| Compound | Symmetry | Theory | Estimated minimum direct energy gap [eV] |
|---|---|---|---|
| LuBO3 | P21/c | ML-GW (G0W0 from r2SCAN) | 8.3 |